Surrogate-model predictions

| Crystal | Method | Remark | Work of separation [J/m²] |
|---|---|---|---|
| PtSn (10-11) deposited on tin diselenide (0001) | ML-estimated r2SCAN+rVV10 | this method failed a lab check: work of separation | 1.09 |
| CuAu (101) on a scandium diboride (10−11) substrate | ML-estimated r2SCAN+rVV10 | this method has passed no lab check, and failed one on pairs that react | 2.97 |
| VNi3 (001) deposited on strontium molybdate (001) | ML-estimated r2SCAN+rVV10 | this method failed a lab check: work of separation | 1.84 |
| ZrRh3 (111) deposited on ScPt (111) | ML-estimated r2SCAN+rVV10 | - | 3.5 |
| niobium phosphide (001) deposited on titanium disilicide (010) [Cmcm] | ML-estimated r2SCAN+rVV10 | - | 4.14 |
| P63/m Nb3Se4(10-10) on F-43m NbRuSb(110) | ML-estimated r2SCAN+rVV10 | this method failed a lab check: work of separation | 1.62 |
| LaRu2 (100) deposited on silver gallium selenide (101) | ML-estimated r2SCAN+rVV10 | this method failed a lab check: work of separation | 2.31 |
| nickel arsenide (10-10) deposited on AlGaN2 (100) [wurtzite (11-20)] | ML-estimated r2SCAN+rVV10 | this method failed a lab check: work of separation | 1.07 |
| bismuth (01-12) deposited on ruthenium monosilicide (100) | ML-estimated r2SCAN+rVV10 | this method failed a lab check: work of separation | 1.93 |
| LuRh2 (110) deposited on hexagonal cobalt (0001) | ML-estimated r2SCAN+rVV10 | - | 3.55 |
| zirconium silicon selenide (001) deposited on palladium diselenide (001) | ML-estimated r2SCAN+rVV10 | this method failed a lab check: work of separation | 0.27 |
| thallium chloride (110) deposited on platinum dioxide (010) | ML-estimated r2SCAN+rVV10 | - | 1.12 |
| zirconium (0001) deposited on Mo3Ga (110) | ML-estimated r2SCAN+rVV10 | - | 4.45 |
| thorium monoselenide (100) deposited on orthorhombic strontium zirconate (010) | ML-estimated r2SCAN+rVV10 | this method failed a lab check: work of separation | 1.53 |
| aluminum phosphide (110) deposited on lithium cobalt oxide (10-14) | ML-estimated r2SCAN+rVV10 | - | 1.19 |
| dititanium nitride (111) deposited on erbium arsenide (100) | ML-estimated r2SCAN+rVV10 | - | 2.39 |
| ScPt (111) deposited on aluminum diboride (10-12) | ML-estimated r2SCAN+rVV10 | - | 2.99 |
| niobium-tin (110) deposited on Pt5Se4 (001) | ML-estimated r2SCAN+rVV10 | - | 3.45 |
| lanthanum monotelluride (100) deposited on NbGa3 (112) | ML-estimated r2SCAN+rVV10 | - | 1.49 |
| ditungsten carbide (101) deposited on wurtzite copper(I) iodide (10-10) | ML-estimated r2SCAN+rVV10 | this method failed a lab check: work of separation | 1.77 |
| NbAu2 (11-20) deposited on CuAu (110) | ML-estimated r2SCAN+rVV10 | - | 3.36 |
| hafnium nitride (100) deposited on scandium fluoride (110) | ML-estimated r2SCAN+rVV10 | this method failed a lab check: work of separation | 1.02 |
| I41/amd YSi2(101) on P2/c GdTaO4(001) | ML-estimated r2SCAN+rVV10 | this method failed a lab check: work of separation | 1.14 |
| SRO (010) deposited on Pd7Se2 (001) | ML-estimated r2SCAN+rVV10 | - | 1.98 |
| Si2CN4 (100) deposited on lead telluride (100) | ML-estimated r2SCAN+rVV10 | - | 0.46 |
| yttrium disilicate (110) deposited on trigonal praseodymium(III) oxide (0001) | ML-estimated r2SCAN+rVV10 | - | 1.68 |
| tantalum hemicarbide (01-11) deposited on MgAg (110) | ML-estimated r2SCAN+rVV10 | - | 2.39 |
| tantalum (110) deposited on PtIn2 (111) | ML-estimated r2SCAN+rVV10 | - | 2.71 |
| silicon ditelluride (0001) deposited on copper selenophosphate (010) | ML-estimated r2SCAN+rVV10 | this method failed a lab check: work of separation | 0.28 |
| titanium nitride (100) deposited on LiAlSi (100) | ML-estimated r2SCAN+rVV10 | this method failed a lab check: work of separation | 1.61 |
| NbRu (101) deposited on iron (100) | ML-estimated r2SCAN+rVV10 | - | 4.6 |
| P63/mmc Tc(0001) on Fm-3m NaCl(100) | ML-estimated r2SCAN+rVV10 | this method failed a lab check: work of separation | 0.48 |